# Learned estimates of DFT results for possibly hypothetical materials

[ML-r2SCAN] Si7H2PtC8F2 in C2/c: formation energy = -0.62 eV/atom
[ML-r²SCAN+U+rVV10] Ti5O6(TeO3)2 in P-1: modulus of rigidity (G) = 41.4 GPa
[an ML model of a dielectric-dependent hybrid + spin-orbit coupling] BiScO3/BiSc0.75Al0.25O3 heterojunction (substrate: BaTiO3(001)) (remark: this method failed a lab check): conduction band lineup (BiAl0.25Sc0.75O3 measured from BiScO3) = -0.09 eV
[ML-r2SCAN] Mg4GaCuNi3AgIr3 in P4mm: estimated bandgap energy = 0.00 eV
[ML-r2SCAN] amorphous Co–Fe–Sn–Ta (45 at.% Co, 24 at.% Fe, 18 at.% Sn and 13 at.% Ta) (remark: a learned potential made the glass; the modulus is about 15% above a fully relaxed glass's): E = 125 GPa
[ML-r2SCAN] La3NiSn intermetallic in P6_3/mmc, (10-12) slab: E_vac − EF = 2.84 eV
[ML-r²SCAN with HSE06 band edges] Zr2Ni contact to β-Ga2O3(001) (remark: this method failed a lab check): n-type barrier height = -0.07 eV
[ML-r2SCAN] W2B contact to InGaP2(110): interfacial energy = 1.75 J/m^2